Surrogate-model predictions

estimated r²SCAN+rVV10 predicts that monoclinic Ta₂Se₃(101̄)/tetragonal NbP(001) has a separation work of 2.47 J/m^2.
estimated r²SCAN+rVV10 gives Sr(111) on Ca-ended CaTiO3(010) (orthorhombic perovskite structure) (remark: this method failed a lab check: a work of adhesion's change between two substrates) an ideal work of separation (W_sep) of 0.71 J/m^2.